Task: estimate the ML-r2SCAN result for orthorhombic Ir4Ga5Sn2 (Ibam, no. 72).
Answer: ωp 2.93 eV

Q: What does ML-r2SCAN give for orthorhombic Y6Sc8CoSe4S11 (Pnma, no. 62)?
A: The ωp is 2.01 eV.

Task: estimate the ML-r2SCAN result for tetragonal Ca2Pd4Ni3Ge (P-4m2, no. 115).
Answer: ωp 3.02 eV

Q: What does ML-r2SCAN give for trigonal Cr2Ag4As2Pd12S7 (P-3m1, no. 164)?
A: The ωp is 2.23 eV.

Task: estimate the ML-r2SCAN result for trigonal Ba3Ge4B6IrRh8 (P3m1, no. 156).
Answer: ωp 3.01 eV

Q: What does ML-r2SCAN give for orthorhombic HfTi2P (Cmcm, no. 63)?
A: The ωp is 3.00 eV.

Q: What does ML-r2SCAN give for monoclinic Ba2Ni2Ga3 (C2/m, no. 12)?
A: The ωp is 3.26 eV.

Task: estimate the ML-r2SCAN result for monoclinic LaTl6Pd11Au4 (Cm, no. 8).
Answer: ωp 3.47 eV